Machine-learning estimates, not calculations

Within ML-predicted r2SCAN+rVV10, cubic Pd(100) grown on tetragonal SnO2(101) (remark: this method failed a lab check: work of separation) is found to have a work per unit area to separate the interface into two free surfaces of 1.95 J/m^2.

Within ML-predicted r2SCAN+rVV10, hexagonal NbAu2(10-10) grown on cubic HoN(100) (remark: this method failed a lab check: work of separation) is found to have a work per unit area to separate the interface into two free surfaces of 3.02 J/m^2.

tetragonal Fe2B(211) grown on cubic Fe4N(100) was studied in ML-predicted r2SCAN+rVV10, where its work per unit area to separate the interface into two free surfaces equals 5.09 J/m^2.

SiC(100) [F-43m] grown on orthorhombic BeO2H2(011) was studied in ML-predicted r2SCAN+rVV10, where its work per unit area to separate the interface into two free surfaces equals 1.73 J/m^2.

Within ML-predicted r2SCAN+rVV10, cubic YbHg(111) grown on cubic CdSe(100) (remark: this method failed a lab check: work of separation) is found to have a work per unit area to separate the interface into two free surfaces of 1.79 J/m^2.

Within ML-predicted r2SCAN+rVV10, tetragonal CsAgO(110) grown on trigonal Sm2O2Se(01-11) is found to have a work per unit area to separate the interface into two free surfaces of 0.54 J/m^2.

La(111) on TaN(10−10) (tungsten carbide structure) was studied in ML-predicted r2SCAN+rVV10 (remark: this method has passed no lab check, and failed one on pairs that react), where its reversible work per unit area to separate the interface into two free surfaces equals 2.71 J/m^2.

Within ML-predicted r2SCAN+rVV10, cubic MgO(100) grown on tetragonal ThOSe(001) is found to have a work per unit area to separate the interface into two free surfaces of 0.42 J/m^2.